Estimates from a network trained on simulations for materials that may not exist (not calculations)

Cs2BiSbF8 (Pc); ML-DD-r2SCANH with spin-orbit coupling; predicted band gap: 7.14 eV
KNaGa2Sb8 (Pmn21); ML-DFT-HSE06; predicted band gap: 0.86 eV
CaTe5Y4 (P6_122); ML-DFT-HSE06; predicted band gap: 0.00 eV
Ni2HgAlIn4 (P42/m); ML-DFT-HSE06; predicted band gap: 0.00 eV
La7N6O6Zr7 (R-3); ML-DFT-HSE06; predicted band gap: 0.00 eV
Mg2SSe (P4/mmm); ML-GW (G₀W₀@r2SCAN); predicted band gap: 3.95 eV
LaS7TeY3Zn2 (P2_1); ML-DFT-HSE06; predicted band gap: 2.34 eV
TaIrGe (F-43m); ML-DFT-HSE06; predicted band gap: 1.63 eV
RbSbTeO6 (P312); ML-DD-RSH-CAM with spin-orbit coupling; predicted band gap: 6.99 eV
Al2GaH3O3F6 (Cmcm); ML-DFT-HSE06; predicted band gap: 7.15 eV
RbNa11Cr6F36 (P3); ML-DFT-HSE06; predicted band gap: 2.87 eV
NaSrNb3N6 (P2/m); ML-DFT-HSE06; predicted band gap: 1.84 eV
RhS4Ta (Pmn2_1); ML-DFT-HSE06; predicted band gap: 1.01 eV
NaS3SiSr3 (I-43m); ML-HSE06+D3; predicted band gap: 2.24 eV
Li4Se6TiZr (C2); ML-DFT-HSE06; predicted band gap: 1.42 eV
AuF6HfIn (P2_1/c); ML-DFT-HSE06; predicted band gap: 1.41 eV
CdHf(PO4)2 (C2/m); ML-DFT-HSE06; predicted band gap: 5.65 eV
FeO2Tl (P6_3mc); an ML model of an optimally tuned hybrid with spin-orbit coupling; predicted band gap: 3.29 eV
CaO6Sc2Si (P-1); ML-DFT-HSE06; predicted band gap: 6.05 eV
BaGa2La2MoO9 (P4/nmm); ML-DFT-HSE06; predicted band gap: 1.60 eV
octaiodotrisilane (Si3I8) (F-43c); ML-DFT-HSE06; predicted band gap: 3.57 eV
Sr2ZnPtO6 (P21/c); ML-DFT-HSE06; predicted band gap: 0.15 eV
LaY3P4O12 (Pm); ML-DFT-HSE06; predicted band gap: 3.80 eV
MnTe3Zn2 (Imm2); ML-DFT-HSE06; predicted band gap: 2.60 eV